## Ga0.52S0.34Al0.14 glass
ML-r2SCAN with HSE06's shift results
remark: a learned potential made the glass; this method failed a lab check
estimated band gap energy by the Tauc method: 1.38 eV